Compound; Space group; System; Functional; Remark; Result
rhombohedral oxyfluoride-structured YOF(0001)/Au(111) interface; -; -; ML-r²SCAN+rVV10; this method failed a lab check; work of separation W_sep 0.4 J/m^2
F-43m AlP(110) with a P6/mmm SrPd5(0001) overlayer; -; -; ML-r²SCAN+rVV10 with HSE06 band edges; this method failed a lab check; n-type SBH 0.9 eV
non-crystalline B-H-N (41 at.% H and 15 at.% N, balance B, ρ = 1.968 g/cm³); -; -; ML-r²SCAN+rVV10; a learned potential made the glass; E-modulus 174 GPa
bilayer La2Br5; -; -; ML-r²SCAN+rVV10; this method failed a lab check; ideal work of separation 0.23 J/m^2
Fm-3m Ac(100) on Fm-3m SrO(100), fit 2; -; -; ML-r²SCAN+rVV10 with HSE06 band edges; this method failed a lab check; n-type SBH 0.5 eV
barium molybdenum oxide (BaMo2O7); Cmc21; -; ML-HSE06 hybrid DFT; -; estimated E_gap 3.4 eV
non-crystalline Ge0.58K0.42O1.37; -; -; ML-r²SCAN+rVV10; a learned potential made the glass; material density 3.5 g/cm3
strontium magnesium tantalum oxide (SrMgTaO4); Amm2; (013) facet; an ML model of the study of adsorption in HSE06+D4 (starting from r²SCAN+rVV10's structures); -; ΔE_ads(CO) at the HSE06-D4 level -1.8 eV
strontium palladium platinum arsenide (SrPdPtAs2); P21/c; (010) facet; ML-r²SCAN+rVV10; -; work function φ 4.0 eV
Nb4N5 on Si(110); -; -; ML-r2SCAN meta-GGA; -; interface energy 1.4 J/m^2
matlockite-structured LaOBr(001)/Pb(111) interface; -; -; ML-r²SCAN+rVV10 with HSE06 band edges; -; n-type SBH 1.3 eV
Zr2Pd in contact with α-Ga2O3(11-20); -; -; ML-r2SCAN meta-GGA; -; interface energy -4.7 J/m^2
praseodymium aluminum zinc carbide (Pr4AlZnC2); Ia-3; -; ML-r2SCAN meta-GGA; -; elastic shear modulus 33 GPa
Cu in contact with BP(001); -; -; ML-r2SCAN meta-GGA; -; interface energy 1.3 J/m^2
non-crystalline Hf0.5Si0.2Ta0.2La0.1O2.05; -; -; ML-r²SCAN+rVV10; a learned potential made the glass; energy of formation -3.4 eV/atom
Sr2CaMgSb2F2; Pc; -; ML-r2SCAN meta-GGA; -; formation energy per atom -2.3 eV/atom